the a-Si₀.₆Sm₀.₄O₁.₈/Ge interface was studied in ML-r²SCAN with hybrid band edges (remark: a learned potential made the glass; this method failed a lab check; 4f levels left out), where its conduction-edge offset (Si₀.₆Sm₀.₄O₁.₈ relative to Ge) equals 3.56 eV.